Surrogate-model predictions (not calculations):

crystal  space group  method  result
Ti₁₃Te₂₄  P-1  ML-r²SCAN  K/G 1.4
MgMn₃O₄  Pmmm  ML-r2SCAN+U  net magnetization 0.00 μ_B/atom
BFeO₄  Pmna  ML-r2SCAN+U  c-axis hole effective mass 2.3 m₀
Ac₃Ge₂Bi₆Te₆As₄  C2/m  ML-r2SCAN+rVV10  Debye temperature T_D 174 K